## C12H10N2S2Sn (P-1), B on Sn's site
ML-r2SCAN with HSE06 band edges results
remark: further charges may be stable
acceptor level (0/-1) above Ev: 1.7 eV

## yttrium carbonate (#199), aluminum dopant on an yttrium site
ML-r2SCAN with HSE06 band edges results
remark: further charges may be stable
acceptor level (0/-1) above Ev: 6.5 eV

## CaB₄Se₇ (#31), chromium dopant on a selenium site
ML-hybrid DFT (HSE06) results
remark: further charges may be stable
acceptor level (0/-1) above Ev: 1.4 eV

## SrSiN₂ (#14), carbon dopant on a nitrogen site
ML-hybrid DFT (HSE06) results
remark: further charges may be stable
acceptor level (0/-1) above Ev: 1.4 eV

## Al₃₂Ge₁₆SeS₁₅ (#81), nitrogen dopant on a selenium site
ML-r2SCAN+rVV10 with HSE06 band edges results
remark: further charges may be stable
acceptor level (0/-1) above Ev: 0.2 eV

## Ag₃AuSeS (#199), sulfur interstitial
ML-r2SCAN with HSE06 band edges results
remark: further charges may be stable
acceptor level (0/-1) above Ev: 1.0 eV

## FeTe2 (Pnnm), N on Te's site
ML-hybrid DFT (HSE06) results
remark: further charges may be stable
acceptor level (0/-1) above Ev: 0.6 eV

## Ag₂CdSiSe₂S₂ (#5), nickel dopant on a silicon site
ML-r2SCAN with HSE06 band edges results
remark: further charges may be stable
acceptor level (0/-1) above Ev: 0.7 eV

## Sr₂AlGeP (#11), lithium dopant on a strontium site
ML-DD-RSH-CAM results
remark: further charges may be stable
acceptor level (0/-1) above Ev: 0.0 eV

## copper magnesium indium sulfide (CuMg₂InS₄) (#121), magnesium antisite on the indium site
ML-r2SCAN with HSE06 band edges results
remark: further charges may be stable
acceptor level (0/-1) above Ev: 0.6 eV

## silver gallium selenide (#122), silver vacancy
ML-r2SCAN with HSE06 band edges results
remark: further charges may be stable
acceptor level (0/-1) above Ev: 0.0 eV

## InAsS4 (I-4), N on S's site
ML-r2SCAN+rVV10 with HSE06 band edges results
remark: further charges may be stable
acceptor level (0/-1) above Ev: 1.3 eV

## Ag₂MgZn₃Ga₂S₈ (#1), lithium dopant on a zinc site
ML-hybrid DFT (HSE06) results
remark: further charges may be stable
acceptor level (0/-1) above Ev: 0.3 eV

## Ce₂O₂S (#164), oxygen interstitial
ML-hybrid DFT (HSE06) results
remark: further charges may be stable
acceptor level (0/-1) above Ev: 0.8 eV

## BaPd2S4 (P21/m), Cl on S's site
ML-r2SCAN with HSE06 band edges results
remark: further charges may be stable
acceptor level (0/-1) above Ev: 1.2 eV

## erbium copper tin sulfide (Er₃CuSnS₇) (#173), selenium dopant on a sulfur site
ML-r2SCAN with HSE06 band edges results
remark: further charges may be stable; 4f levels left out
acceptor level (0/-1) above Ev: 2.5 eV

## Ba2SiP4 (I-42d), Sb on Ba's site
ML-hybrid DFT (HSE06) results
remark: further charges may be stable
acceptor level (0/-1) above Ev: 1.1 eV

## Li₄Ca₂MgSi₂N₆ (#12), chromium dopant on a silicon site
ML-r2SCAN with HSE06 band edges results
remark: further charges may be stable
acceptor level (0/-1) above Ev: 3.1 eV

## BeCdSi2N4 (I-4), N vacancy
ML-DD-RSH-CAM results
remark: further charges may be stable
acceptor level (0/-1) above Ev: 4.4 eV

## CuInSeS (Cc), Mg on In's site
ML-hybrid DFT (HSE06) results
remark: further charges may be stable
acceptor level (0/-1) above Ev: 0.0 eV

## BaNbSbO₆ (#163), indium dopant on a niobium site
ML-r2SCAN with HSE06 band edges results
remark: further charges may be stable
acceptor level (0/-1) above Ev: 1.5 eV

## silica (#20), boron dopant on a silicon site
ML-r2SCAN with HSE06 band edges results
remark: further charges may be stable
acceptor level (0/-1) above Ev: 2.9 eV

## yttrium niobate (#15), gold dopant on a niobium site
ML-r2SCAN with HSE06 band edges results
remark: further charges may be stable
acceptor level (0/-1) above Ev: 2.0 eV

## magnesium germanide (#225), copper dopant on a magnesium site
ML-hybrid DFT (HSE06) results
remark: further charges may be stable
acceptor level (0/-1) above Ev: 0.0 eV

## Cs₂CeAs₂O₆ (#12), strontium dopant on a cesium site
ML-r2SCAN with HSE06 band edges results
remark: further charges may be stable
acceptor level (0/-1) above Ev: 2.9 eV

## barium strontium tungsten oxide (Ba₂SrWO₆) (#148), potassium dopant on a barium site
ML-r2SCAN with HSE06 band edges results
remark: further charges may be stable
acceptor level (0/-1) above Ev: 1.1 eV

## calcium magnesium nitride (#164), nitrogen vacancy
ML-DD-RSH-CAM results
remark: further charges may be stable
acceptor level (0/-1) above Ev: 3.8 eV

## calcium yttrium zirconium oxide (CaY₂ZrO₆) (#146), silver dopant on a zirconium site
ML-hybrid DFT (HSE06) results
remark: further charges may be stable
acceptor level (0/-1) above Ev: 1.5 eV

## calcium oxide (#216), aluminum dopant on a calcium site
ML-DD-RSH-CAM results
remark: further charges may be stable
acceptor level (0/-1) above Ev: 6.9 eV

## ordered AlSb₀.₇₅As₀.₂₅ (#215), antimony interstitial
ML-r2SCAN+rVV10 with HSE06 band edges results
remark: further charges may be stable
acceptor level (0/-1) above Ev: 1.0 eV

## β-zirconium nitride bromide, tellurium dopant on a bromine site
ML-hybrid DFT (HSE06) results
remark: further charges may be stable
acceptor level (0/-1) above Ev: 0.9 eV

## gallium niobate (#12), titanium dopant on a niobium site
ML-r2SCAN with HSE06 band edges results
remark: further charges may be stable
acceptor level (0/-1) above Ev: 1.3 eV